Estimated by a model fitted to DFT

formula & method & remark & work of separation W$_{sep}$ [J m-2] \\
\hline
fcc Pd(111)/tetragonal Ta$_{4}$N$_{5}$(100) interface & ML-r2SCAN+rVV10 & - & 3.4 \\
fcc Rh(111)/fluorite-type HgF$_{2}$(111) interface & ML-r2SCAN+rVV10 & this method failed a lab check: work of separation & 1.5 \\